compound & symmetry & functional & result \\
\hline
orthorhombic Al$_2$Te$_2$S & Imm2 & ML-DFT (r2SCAN) & electronic dielectric constant 6.01 \\
orthorhombic LiNaRb$_2$S$_2$ & Ibam & ML-DFT (r2SCAN) & r2SCAN electronic dielectric constant 3.40 \\
hexagonal GaInS$_3$ & P6$_1$ & ML-r²SCANh & electronic dielectric constant 5.28 \\
orthorhombic TaSbO$_5$ & Ama2 & ML-DFT (r2SCAN) & r2SCAN electronic dielectric constant 4.22 \\
orthorhombic TiLaO$_2$N & I2$_1$2$_1$2$_1$ & ML-DFT (r2SCAN) & r2SCAN electronic dielectric constant 7.81 \\
VO(AsO4) & P4/n & ML-DFT (r2SCAN) & r2SCAN electronic dielectric constant 4.40 \\
orthorhombic Ta$_6$BaO$_{16}$ & Amm2 & ML-DFT (r2SCAN) & electronic dielectric constant 5.08 \\
orthorhombic MoTh$_2$O$_6$ & Pbcn & ML-DFT (r2SCAN) & electronic dielectric constant 5.54 \\